The numbers that follow are not calculations or measurements: all are machine-learned estimates of what the specified method would give. Some random noise has been added.

The binding energy (neutral pair relative to its separate neutral parts, positive if bound) that surrogate HSE06 assigns to substitutional C on the S site paired with a single Pt atom replacing Mo at nearest-neighbour distance in MoS2 (P63/mmc) is 1.3 eV.
For reference, the surrogate HSE06 neutral-pair binding energy for substitutional Li on the La site with the vanadium interstitial as its nearest neighbour in hexagonal La2O3 is 6.0 eV.
Here the defect-pair binding energy for Si3N4 (P63/m) containing Au occupying one Si site and Se on the N sublattice as nearest neighbours (remark: all defects neutral) is given by surrogate HSE06 as about 6.26 eV.
Method: surrogate HSE06; property: pair binding strength (energy by which the neutral pair lies below its separate neutral constituents); structure: a defect pair in crystalline InGaZnO4, with Ga and Zn ordered in rows with B occupying one In site next to a single Ta atom replacing Ga; value: 0.87 eV.
Within the surrogate HSE06 approximation, the pairing energy (isolated neutral defects minus neutral pair, positive if bound) for substitutional Be on the Ca site immediately neighbouring substitutional Pt on the Ca site in CaF2 (Fm-3m) takes the value 1.3 eV.
For a single Nb interstitial adjacent to Bi at a site normally held by C in 3C-SiC, the pair binding energy (neutral charge states, negative if unbound) expected from surrogate HSE06 is 0.1 eV.
